Rough figures, taken from calculations and perturbed at random

compound & space group & system & method & remark & result \\
\hline
monoclinic HfO2 & P21/c & Ca on Hf's site next to Si on Hf's site & approximate HSE & the host may rearrange around Ca_Hf–Si_Hf(0); the host may rearrange around Ca_Hf(0) & E_bind for neutral defects (positive if bound) 0.54 eV \\
alpha-quartz SiO₂ & - & Sn-vacancy pair (Sn_Si–V_Si) & approximate HSE & Sn_Si–v_Si(0) may not be converged; Sn_Si–v_Si(-1) can rearrange into a lower defect; Sn_Si–v_Si can rearrange into a lower defect & trap level Et − Ev (−/0) 3.32 eV \\
4H-SiC & P63mc & B on Si's site next to Mg on Si's site & approximate HSE & B_Si–Mg_Si can rearrange into a lower defect & trap level Et − Ev (−/0) 0.52 eV \\
α-Al₂O₃ & - & La-Cu pair (La_Al–Cuᵢ) & approximate HSE & - & E_bind for (La_Al-Cuᵢ)• from La_Al× + Cuᵢ• (positive if bound) 0.15 eV \\
monoclinic ZrO₂ & - & Ca-N pair (Ca_Zr–N_O) & approximate HSE & the host may rearrange around Ca_Zr–N_O(0); Ca_Zr–N_O(-1) has rearranged away from the named sites; the host may rearrange around Ca_Zr–N_O(-1) & trap level Et − Ev (−/0) 1.87 eV \\
wurtzite AlN & P6₃mc & C-Ca pair (C_N–Ca_Al) & approximate HSE & C_N–Ca_Al(+4) may not be converged & trap level Et − Ev (0/4+) 0.91 eV \\